Neural-network predictions for materials that may not exist

glassy hafnium aluminum zirconium silicon oxynitride (Al/(Hf+Al+Zr+Si) = 0.27, Zr/(Hf+Al+Zr+Si) = 0.17, Si/(Hf+Al+Zr+Si) = 0.05, N/(N+O) = 0.05) by ML-r²SCAN with HSE06's shift (remark: a learned potential made the glass; this method failed a lab check) → predicted Tauc gap 4.75 eV
glassy hafnium silicon barium oxynitride (Si/(Hf+Si+Ba) = 0.18, Ba/(Hf+Si+Ba) = 0.04, N/(N+O) = 0.5) by ML-r²SCAN with HSE06's shift (remark: a learned potential made the glass; this method failed a lab check) → predicted Tauc gap 3.43 eV
glassy Si0.74Ti0.13P0.13O2.06 by ML-r²SCAN with HSE06's shift (remark: a learned potential made the glass; this method failed a lab check) → predicted Tauc gap 4.86 eV
glassy Bi0.49Si0.32Ti0.13Al0.06O1.73 by ML-r²SCAN with HSE06's shift (remark: a learned potential made the glass; this method failed a lab check) → predicted Tauc gap 3.92 eV
glassy Hf0.39Zr0.32Ti0.29O2 by ML-r²SCAN with HSE06's shift (remark: a learned potential made the glass; this method failed a lab check) → predicted Tauc gap 4.34 eV
glassy Zn0.59Ge0.27W0.14O1.55 by ML-r²SCAN with HSE06's shift (remark: a learned potential made the glass; this method failed a lab check) → predicted Tauc gap 3.82 eV
glassy aluminum silicon hafnium lanthanum oxynitride (Si/(Al+Si+Hf+La) = 0.26, Hf/(Al+Si+Hf+La) = 0.07, La/(Al+Si+Hf+La) = 0.06, N/(N+O) = 0.16) by ML-r²SCAN with HSE06's shift (remark: a learned potential made the glass; this method failed a lab check) → predicted Tauc gap 5.39 eV
glassy As0.36Se0.33Ge0.31 by ML-r²SCAN with HSE06's shift (remark: a learned potential made the glass; this method failed a lab check) → predicted Tauc gap 0.91 eV
glassy B0.62Ga0.3Ta0.08O1.58 by ML-r²SCAN with HSE06's shift (remark: a learned potential made the glass; this method failed a lab check) → predicted Tauc gap 5.55 eV
amorphous Ge16Sn17Se67 by ML-r²SCAN with HSE06's shift (remark: a learned potential made the glass; this method failed a lab check) → predicted Tauc gap 1.26 eV
glassy silicon boron oxynitride (B/(Si+B) = 0.26, N/(N+O) = 0.62) by ML-r²SCAN with HSE06's shift (remark: a learned potential made the glass; this method failed a lab check) → predicted Tauc gap 4.81 eV
amorphous Al77Si23 oxynitride with 45% N by ML-r²SCAN with HSE06's shift (remark: a learned potential made the glass; this method failed a lab check) → predicted Tauc gap 4.69 eV
glassy lanthanum aluminum oxynitride (Al/(La+Al) = 0.5, N/(N+O) = 0.36) by ML-r²SCAN with HSE06's shift (remark: a learned potential made the glass; this method failed a lab check) → predicted Tauc gap 3.58 eV
glassy Nb0.79La0.12Si0.05Ta0.04O2.35 by ML-r²SCAN with HSE06's shift (remark: a learned potential made the glass; this method failed a lab check) → predicted Tauc gap 4.26 eV
glassy Si0.84Zn0.1Mg0.06O1.84 by ML-r²SCAN with HSE06's shift (remark: a learned potential made the glass; this method failed a lab check) → predicted Tauc gap 5.83 eV
amorphous Zn41Sc31Hf15Ni13 oxynitride with 50% N by ML-r²SCAN with HSE06's shift (remark: a learned potential made the glass; this method failed a lab check) → predicted Tauc gap 2.91 eV
glassy silicon niobium oxynitride (Nb/(Si+Nb) = 0.08, N/(N+O) = 0.5) by ML-r²SCAN with HSE06's shift (remark: a learned potential made the glass; this method failed a lab check) → predicted Tauc gap 3.60 eV
glassy Si0.7La0.16Al0.14O1.85 by ML-r²SCAN with HSE06's shift (remark: a learned potential made the glass; this method failed a lab check) → predicted Tauc gap 6.63 eV
glassy Ta0.53Ti0.43Si0.04O2.27 by ML-r²SCAN with HSE06's shift (remark: a learned potential made the glass; this method failed a lab check) → predicted Tauc gap 4.29 eV
glassy P0.88B0.12O2.38 by ML-r²SCAN with HSE06's shift (remark: a learned potential made the glass; this method failed a lab check) → predicted Tauc gap 7.33 eV
glassy Sn0.83Hf0.14Y0.03O1.98 by ML-r²SCAN with HSE06's shift (remark: a learned potential made the glass; this method failed a lab check) → predicted Tauc gap 2.66 eV
glassy Sb0.59Se0.32In0.09 by ML-r²SCAN with HSE06's shift (remark: a learned potential made the glass; this method failed a lab check) → predicted Tauc gap 0.32 eV
amorphous Ta91Mo9 oxide by ML-r²SCAN with HSE06's shift (remark: a learned potential made the glass; this method failed a lab check) → predicted Tauc gap 4.38 eV
glassy silicon tantalum oxynitride (Ta/(Si+Ta) = 0.13, N/(N+O) = 0.14) by ML-r²SCAN with HSE06's shift (remark: a learned potential made the glass; this method failed a lab check) → predicted Tauc gap 4.52 eV